Surrogate-model predictions

film of FeNi(100) on TmTl(100)
functional: estimated r²SCAN+rVV10
W_sep: 3.71 J/m²

film of Ag₃Sn(100) on Pt₂Si₃(0001)
functional: estimated r²SCAN+rVV10
W_sep: 1.9 J/m²

film of LaCuO₃(01-12) on HfRu(110)
functional: estimated r²SCAN+rVV10
W_sep: 6.39 J/m²

film of yttrium orthoaluminate (001) on lithium selenide (110)
functional: estimated r²SCAN+rVV10
W_sep: 1.14 J/m²

film of silver(111) on scandium tantalate (110)
functional: estimated r²SCAN+rVV10
remark: this method failed a lab check: work of separation
W_sep: 0.61 J/m²

TiAl(101) on SnO2(110) (rutile structure)
functional: estimated r²SCAN+rVV10
remark: this method failed a lab check: a work of adhesion's change between two substrates
W_sep: 2.87 J/m²

film of trichromium silicide (111) on titanium ditelluride (0001)
functional: estimated r²SCAN+rVV10
W_sep: 2.12 J/m²

film of CoGa₃(001) on nickel(100)
functional: estimated r²SCAN+rVV10
W_sep: 3.79 J/m²

film of AuZn(110) on indium monoselenide (0001) (P6₃/mmc)
functional: estimated r²SCAN+rVV10
remark: this method failed a lab check: work of separation
W_sep: 0.41 J/m²

film of copper(110) on lead sulfide (100)
functional: estimated r²SCAN+rVV10
remark: this method failed a lab check: work of separation
W_sep: 1.43 J/m²

film of niobium diarsenide (20-1) on strontium fluoride (110)
functional: estimated r²SCAN+rVV10
remark: this method failed a lab check: work of separation
W_sep: 0.33 J/m²

R-3m Y2C(10-14) on I4/mmm In(110)
functional: estimated r²SCAN+rVV10
W_sep: 1.83 J/m²

film of gadolinium titanate (100) on cesium hexachloroplumbate(IV) (100)
functional: estimated r²SCAN+rVV10
W_sep: 0.75 J/m²

film of iron rhodium (110) on La₂BiO₂(103)
functional: estimated r²SCAN+rVV10
W_sep: 1.85 J/m²

film of ZrNi₃(0001) on molybdenum(100)
functional: estimated r²SCAN+rVV10
W_sep: 4.15 J/m²

Pm-3m ThTe(110) on Fm-3m VN(100)
functional: estimated r²SCAN+rVV10
W_sep: 1.77 J/m²

R3c Ag3AsS3(11-20) on Fm-3m CoO(100)
functional: estimated r²SCAN+rVV10
W_sep: 0.8 J/m²

P63/mmc Ru(0001) on Cmc21 K2S3(010)
functional: estimated r²SCAN+rVV10
remark: this method failed a lab check: work of separation
W_sep: 2.72 J/m²

film of copper(111) on diiridium phosphide (111)
functional: estimated r²SCAN+rVV10
W_sep: 3.23 J/m²

Pm-3n Nb3Sn(110) on Pm-3m TbHg(110)
functional: estimated r²SCAN+rVV10
W_sep: 3.09 J/m²

Pbcn W2C(010) on I4/mcm W5Si3(101)
functional: estimated r²SCAN+rVV10
W_sep: 5.49 J/m²

film of Ba₂Nb₅O₉(001) on SrZn₂P₂(0001)
functional: estimated r²SCAN+rVV10
remark: this method failed a lab check: work of separation
W_sep: 0.94 J/m²

P63/mmc Ru2B3(10-10) on Fm-3m Co(111)
functional: estimated r²SCAN+rVV10
W_sep: 4.62 J/m²

film of niobium ditelluride (20-1) on indium(101)
functional: estimated r²SCAN+rVV10
W_sep: 0.62 J/m²

film of CuAu(001) on nickel antimonide (0001)
functional: estimated r²SCAN+rVV10
W_sep: 3.32 J/m²

P-3m1 Ta2C(10-10) on Pm-3m LaPd3(110)
functional: estimated r²SCAN+rVV10
W_sep: 4.29 J/m²

P-62m TaN(11-20) on P-3m1 Ba3MgNb2O9(01-11)
functional: estimated r²SCAN+rVV10
remark: this method failed a lab check: work of separation
W_sep: 1.83 J/m²

film of platinum silicide (100) on ThCu₂P₂(10-11)
functional: estimated r²SCAN+rVV10
remark: this method failed a lab check: work of separation
W_sep: 1.92 J/m²

film of HfMo₂(111) on barium tritelluride (101)
functional: estimated r²SCAN+rVV10
remark: this method failed a lab check: work of separation
W_sep: 3.03 J/m²

film of Ta₄N₅(100) on tantalum tetratelluride (100)
functional: estimated r²SCAN+rVV10
W_sep: 1.32 J/m²

film of niobium diselenide (0001) on calcium selenide (100)
functional: estimated r²SCAN+rVV10
remark: this method failed a lab check: work of separation
W_sep: 0.42 J/m²

cobalt(0001)/V-ended vanadium aluminum carbide (0001)
functional: estimated r²SCAN+rVV10
remark: this method has passed no lab check, and failed one on pairs that react
W_sep: 5.19 J/m²